Estimates, from a fitted model

Columns: ML-estimated band gap [electronvolts]; ML-estimated relative permittivity; ML-estimated maximum zone-centre phonon frequency [wavenumbers]; ML-estimated θ_D [kelvin]
S0.9O0.1SbSe = 1.40 63 436 182
Ca3F3BiSe3 = 1.46 23.5 347 267
SrMgSi0.08Ge0.92Se4 = 2.45 10.5 373 230
Bi3VNaAsO9 = 2.51 33.0 885 288
B0.97Fe0.03N (P-6m2) = 4.66 5.4 1519 814
CdAg2SiSe4 = 2.01 9.6 425 184
Ba2ScInS5 = 2.81 15.0 398 272
HgLaCsO3 (Cmcm) = 3.36 14.5 637 195
Fe0.85Sn0.15S = 0.72 21.8 394 308
CoKSe2 = 0.96 9.9 281 224
BaCoS0.97As0.03O = 1.21 14.4 593 278
Hf0.4Ta0.6N0.5O1.5 = 2.14 36.2 852 455
InAs0.87P0.13 = 0.47 15.1 298 248
NdCsSiS4 (P2_1) = 3.64 10.6 548 210
Ce0.005Bi0.995I3 = 1.81 8.8 151 107
Cu3FeLi4O8 = 0.98 16.2 633 498
CsZrB2.1Co0.9O7 = 3.25 8.5 1323 404
CrGaBa2Se5 = 1.41 13.6 306 219
ZrS1.96Te0.04 = 1.66 31.8 336 274
In8S7.67Te7.33 = 1.27 21.2 293 195
ZrNa2TeO6 = 3.64 23.0 830 577
Ag2La2BaGeO7 = 3.08 19.4 703 314
V14Li9O35 = 0.97 10.3 938 451
TlSe3I (Pmna) = 1.63 19.6 250 129
Dy2GeZnO6 = 5.04 14.9 721 443
Ag0.42Bi1.29Sb0.71O3 = 2.39 24.9 637 219
InCrVTl5Se8 = 0.91 25.5 318 139
Ba2V2SeO6 = 1.78 12.7 881 283
Ag2SrSiS3.8Se0.2 (I-42m) = 2.13 11.7 520 231
Sr5Y4Se10 = 2.39 13.3 203 247
S6Si5 = 2.35 7.9 594 298
ReMnS4 = 1.23 14.9 450 316